Compound  Method  Remark  Result
PbZrO3/PbHfO3 heterostructure, (001) orientation, at the in-plane lattice constant of BaSn0.5Ti0.5O3  an ML model of a dielectric-dependent hybrid + SOC  this method failed a lab check  Ec(PbHfO3) - Ec(PbZrO3) -0.1 eV
β-Al0.75Ga1.25O3/β-Al0.5In0.25Ga1.25O3 heterostructure, (001) orientation, at the in-plane lattice constant of β-AlGaO3  an ML model of a dielectric-dependent hybrid + SOC  this method failed a lab check  Ec(β-Al0.5In0.25Ga1.25O3) - Ec(β-Al0.75Ga1.25O3) -0.5 eV
SrZrO3/La0.5Y0.5LuO3 heterostructure, (001) orientation, at the in-plane lattice constant of KTaO3  an ML model of a dielectric-dependent hybrid + SOC  this method failed a lab check  Ec(La0.5Y0.5LuO3) - Ec(SrZrO3) 1.6 eV
Ba0.5Pb0.5SnO3/Ba0.5Pb0.5HfO3 heterostructure, (001) orientation, at the in-plane lattice constant of SrTiO3  an ML model of a dielectric-dependent hybrid + SOC  this method failed a lab check  Ec(Ba0.5Pb0.5HfO3) - Ec(Ba0.5Pb0.5SnO3) 1.1 eV